Estimated by a model fitted to DFT

{"compound": "P-3m1 TiTe2(0001) on P6/mmm YCu5(0001)", "method": "estimated r²SCAN+rVV10", "interface separation energy [J/m²]": 1.5}
{"compound": "Nb(110) deposited on Ti-terminated 312 MAX-type Ti3SiC2(0001)", "method": "estimated r²SCAN+rVV10", "remark": "this method has passed no lab check, and failed one on pairs that react", "work of interfacial separation per unit area [J/m²]": 4.4}
{"compound": "Ba(110) deposited on Fe2P-type Pd2Si(0001)", "method": "estimated r²SCAN+rVV10", "remark": "this method has passed no lab check, and failed one on pairs that react", "work of interfacial separation per unit area [J/m²]": 2}
{"compound": "Ag2ZnSnS4(001) [I-42m] with a NdOBr(001) [P4/nmm] overlayer", "method": "estimated r²SCAN+rVV10", "interface separation energy [J/m²]": 0.4}
{"compound": "Cu3Au(111) deposited on anti-CdI2-type Nb2C(0001)", "method": "estimated r²SCAN+rVV10", "remark": "this method has passed no lab check, and failed one on pairs that react", "work of interfacial separation per unit area [J/m²]": 4.1}
{"compound": "Sr(001) deposited on rutile-type OsO2(101)", "method": "estimated r²SCAN+rVV10", "remark": "this method has passed no lab check, and failed one on pairs that react", "work of interfacial separation per unit area [J/m²]": 2.2}
{"compound": "Fm-3m Pd(100) on F-43m YPtSb(110)", "method": "estimated r²SCAN+rVV10", "remark": "this method failed a lab check: work of separation", "interface separation energy [J/m²]": 3.1}
{"compound": "SnS2(0001) [P-3m1] with a Ca2Pt3O8(0001) [R-3m] overlayer", "method": "estimated r²SCAN+rVV10", "interface separation energy [J/m²]": 0.5}
{"compound": "BaS(100) [Fm-3m] with a HoRh(100) [Pm-3m] overlayer", "method": "estimated r²SCAN+rVV10", "remark": "this method failed a lab check: work of separation", "interface separation energy [J/m²]": 1.2}
{"compound": "Fd-3m LiZn(111) on Cmcm Hf3AlN(001)", "method": "estimated r²SCAN+rVV10", "interface separation energy [J/m²]": 2.1}
{"compound": "YOF(0001) [R-3m] with a VNi3(112) [I4/mmm] overlayer", "method": "estimated r²SCAN+rVV10", "remark": "this method failed a lab check: work of separation", "interface separation energy [J/m²]": 0.7}
{"compound": "Ca3VN3(100) [Cmcm] with a GeAsSe(001) [Pnna] overlayer", "method": "estimated r²SCAN+rVV10", "interface separation energy [J/m²]": 0.6}
{"compound": "BaPd(010) [Cmcm] with a TbMg(100) [Pm-3m] overlayer", "method": "estimated r²SCAN+rVV10", "interface separation energy [J/m²]": 1.3}
{"compound": "LiC(011) [Immm] with a Nb3Pt(100) [Pm-3n] overlayer", "method": "estimated r²SCAN+rVV10", "remark": "this method failed a lab check: work of separation", "interface separation energy [J/m²]": 1.7}
{"compound": "PdCoO2(0001) [R-3m] with a TiRe(110) [Pm-3m] overlayer", "method": "estimated r²SCAN+rVV10", "interface separation energy [J/m²]": 6.2}
{"compound": "Fddd TiSi2(010) on P4/mbm Mo3B2(110)", "method": "estimated r²SCAN+rVV10", "interface separation energy [J/m²]": 4.3}
{"compound": "MgAu(100) [Pm-3m] with a CoGe(110) [C2/m] overlayer", "method": "estimated r²SCAN+rVV10", "interface separation energy [J/m²]": 2.5}
{"compound": "ScSb(100) [Fm-3m] with a Ni5Ge3(100) [C2] overlayer", "method": "estimated r²SCAN+rVV10", "interface separation energy [J/m²]": 2}
{"compound": "TaSb2(10-1) [C2/m] with a Th(111) [Fm-3m] overlayer", "method": "estimated r²SCAN+rVV10", "interface separation energy [J/m²]": 2.1}
{"compound": "Si(111) [Fd-3m] with a MgPd(111) [Pm-3m] overlayer", "method": "estimated r²SCAN+rVV10", "remark": "this method failed a lab check: work of separation", "interface separation energy [J/m²]": 2.9}
{"compound": "ZnS(10-10) [P6_3mc] with a KLaO2(0001) [R-3m] overlayer", "method": "estimated r²SCAN+rVV10", "interface separation energy [J/m²]": 0.3}
{"compound": "MgBr2(0001) [P-3m1] with a Ca3SiO(001) [Pnma] overlayer", "method": "estimated r²SCAN+rVV10", "interface separation energy [J/m²]": 0.4}
{"compound": "R-3m RbLaO2(0001) on Pmn21 AgCu2PS4(010)", "method": "estimated r²SCAN+rVV10", "interface separation energy [J/m²]": 0.3}
{"compound": "Ce(001) deposited on TiAl-terminated antiperovskite-type Ti3AlC(111)", "method": "estimated r²SCAN+rVV10", "remark": "this method has passed no lab check, and failed one on pairs that react", "work of interfacial separation per unit area [J/m²]": 2.8}